Output of a DFT surrogate for real and hypothetical materials (not simulated directly)

ML-HSE06 with spin-orbit coupling where it matters, averaged at 300 K, over all directions predicts that Cu4CdSrSi2S8 (P-42m, #111) has a HSE06 mean hole effective mass m_h* of 1.1 m0. ML-r²SCAN+rVV10 predicts that Ce2PCl3 (C2/m, #12) has an effective mass of a hole (m*_h) of 22 m0. ML-DFT (r2SCAN) predicts that Li4Al3Ge3O12Cl sodalite has an effective mass of a hole (m*_h) of 25 m0. ML-DFT (r2SCAN) gives Mg2ZrSnO6 (R3) an effective mass of a hole (m*_h) of 4 m0. ML-r²SCAN+rVV10 predicts that C22H28Cl2N4O2PtS2 (P-1, #2) has an effective mass of a hole (m*_h) of 14 m0. ML-DFT (r2SCAN) predicts that KScTiO4 (I4mm, #107) has an effective mass of a hole (m*_h) of 2.4 m0. ML-DFT (r2SCAN) predicts that Rb2LiIrO6 (Fm-3m, #225) has an effective mass of a hole (m*_h) of 4 m0. ML-DFT (r2SCAN) predicts that Gd2HfSe5 (Pnma, #62) has an effective mass of a hole (m*_h) of 0.6 m0. ML-r²SCAN+U gives NiRh2O4 (C2, #5) an effective mass of a hole (m*_h) of 4 m0. ML-DFT (r2SCAN) gives BaCaSi (P4/nmm) an effective mass of a hole (m*_h) of 0.9 m0. ML-DFT (r2SCAN) gives Li3MnO4 (Pmn2_1, #31) an effective mass of a hole (m*_h) of 6 m0. ML-r²SCAN+rVV10 gives Rb2SrCaAs2 (P-4m2) an effective mass of a hole (m*_h) of 3 m0.